Estimated by a model fitted to DFT

Formula & Symmetry & System & Functional & Result \\
\hline
4H-silicon carbide & - & O$_{\mathrm{i}}$ migration, 2+ charge state & ML-r2SCAN & migration barrier 3.02 eV \\
β-gallium(III) oxide & - & tellurium substituting for oxygen paired with calcium substituting for gallium (TeO–CaGa) & ML-estimated HSE06 & binding energy (positive if they attract) (Ca_Ga(0) + Te_O(+4) → Ca_Ga–Te_O(+4)) 2.11 eV \\
gallium phosphide & - & potassium substituting for gallium paired with fluorine substituting for phosphorus (KGa–FP) & ML-predicted HSE06 & binding energy (positive if they attract) (F_P(0) + K_Ga(-2) → F_P–K_Ga(-2)) 1.93 eV \\
Al2O3 & C2/m & W migration by the interstitial mechanism, θ-phase, charge +3 & ML-estimated HSE06 & migration barrier 1.63 eV \\